# ML estimates for known or invented materials (not simulated directly)

At the ML-r²SCAN level, SrCa₂B₂O₈ in P2₁ shows a static dielectric constant of 9.1. According to ML-r2SCAN and r2SCAN+rVV10, CaP3 in P21/c has a static dielectric constant of 14.9. According to ML-r²SCAN, Rb₂LiScF₆ in I4/m has a static dielectric constant of 8.4. At the ML-r²SCAN level, SrTiO₂(TeO₃) in P1̄ shows a static dielectric constant of 20.7. At the ML-r2SCAN and r2SCAN+rVV10 level, AlIn4Ag5Se3S5 in P21/c shows a static dielectric constant of 16.1. At the ML-r²SCAN level, K2SrNb2O7 in I4/mmm shows a static dielectric constant of 68. According to ML-GGA-PBEsol, Ca₄Si₃Ge₄N₁₂ in P31m has a static dielectric constant of 14.2. According to ML-r2SCAN+U and HSE06, Fe₃Cu₃N₂O₁₃ in Cmc2₁ has a static dielectric constant of 11.6. According to ML-r2SCAN+U and HSE06, Cs₄FeSbO₆ in Amm2 has a static dielectric constant of 10.3. According to ML-r²SCAN, NdSeF in P4/nmm has a static dielectric constant of 16.3. According to ML-r2SCAN and r2SCAN+rVV10, MgBeTe₂ in R3m has a static dielectric constant of 8.1. At the ML-r2SCAN and r2SCAN+rVV10 level, ordered CaMgInI₁.₅Cl₃.₅ in P2₁ shows a static dielectric constant of 12.3. According to ML-r²SCAN, Sc₂WN₄ in Fddd has a static dielectric constant of 23.5. According to ML-r²SCAN, SnBrF in P4/nmm has a static dielectric constant of 62.6. At the ML-r²SCAN level, Lu₄O₅Br₂ in I4cm shows a static dielectric constant of 13.6. According to ML-r2SCAN and r2SCAN+rVV10, Na₂Se in Fm3̄m has a static dielectric constant of 6.08.